Values estimated by a neural network.

ML-r²SCAN run on Cu2Ga7Zn2Ge (Cmcm, no. 63), neutral Zn monovacancy, Zn-rich finished: formation energy = 0.29 eV
an ML model of a dielectric-dependent hybrid+SOC run on Ba0.5Pb0.5Hf0.25Sn0.75O3/Sr0.5Pb0.5SnO3 interface on a (001) BaSn0.25Ti0.75O3 substrate (remark: this method failed a lab check) finished: CBO (second layer − the first layer) = -0.65 eV
ML-HSE06+SOC run on In0.25Ga0.75As0.5P0.5/Hg0.5625Mg0.4375S interface on a (110) In0.1875Ga0.8125As substrate (remark: this method failed a lab check) finished: VBO (first layer − the second layer) = 1.03 eV
ML-r²SCAN run on In2Pd3Y (Pnma, no. 62) finished: B_0 = 110 GPa
ML-r²SCAN+rVV10 run on W2ZnSbO6 (R3, no. 146) finished: estimated energy band gap = 0.07 eV
ML-HSE06 run on Mg7Ba6F26 (Immm, no. 71) finished: estimated energy band gap = 9.35 eV
ML-r²SCAN with HSE06 band edges run on Ca10Si2Ge3O20 (C2/c, no. 15), O monovacancy (remark: further charges may be stable) finished: donor level (0/+) above E_v = 3.82 eV
ML-r²SCAN run on a-Al2O3 with a crystalline OsRu overlayer (remark: a learned potential made the glass; this method failed a lab check) finished: effective workfunction Φ_eff = 4.93 eV
ML-r²SCAN run on K2EuSi4O10F (P21/m), at 300 K finished: lattice thermal conductivity κ_l in the absence of isotopic disorder = 1.52 W m⁻¹ K⁻¹
ML-r²SCAN+rVV10 run on TiN(001) coating on WSi2(101) (remark: this method failed a lab check) finished: ideal work of separation (W_sep) = 1.81 J m-2
ML-r²SCAN run on Sn6Rh7Ca4 (Im-3m, no. 229) finished: shear modulus μ = 57 GPa
ML-r²SCAN run on melt-quenched amorphous Ge0.61La0.27Al0.12O0.94N0.576 (remark: a learned potential made the glass) finished: formation energy = -2.00 eV/atom